Estimates, from a fitted model

For each compound: ML-estimated modulus of compression [GPa]; ML-estimated formation enthalpy per atom [eV/at.]; ML-estimated volume per atom V₀ [Å^3]; ML-estimated elastic modulus [gigapascals]; ML-estimated Debye temperature Θ_D [kelvin]
SbLaO₃ 75, -2.69, 16.2, 88, 290
AgNi₂CdF₇ 80, -2.07, 12.6, 74, 310
AlMn₃Pd₂ 110, -0.44, 14.9, 143, 330
LiMg3(RhO3)2 150, -2.10, 9.8, 180, 510
Co₀.₉₈Sb₀.₀₂ 180, 0.00, 11.3, 203, 440
NiZr6Sn2 110, -0.57, 21, 150, 310
Al₀.₀₄Ga₀.₉₆ 61, -0.06, 19.0, 82, 290
NAsO₄ 18, -0.68, 14.0, 31.8, 260
Mg0.92Co0.08Cr2O4 190, -2.60, 10.3, 197, 630
Tb₀.₈La₀.₂ 37, -0.05, 33, 49.0, 160
AlNb₂KO₇ 90, -2.91, 14.0, 137, 450
BaP₃H 28, -0.62, 22, 43.1, 250
Bi₂Mn₂Sc [P3̄m1] 47, -0.32, 24, 63, 200
Co2Ge3O3 130, -1.07, 13.1, 177, 440
MoH₅C₆BrF₂O₄ [P2₁/c] 12, -0.76, 12.5, 19.0, 240
Cr₃Al₂C 160, -0.18, 11.7, 213, 460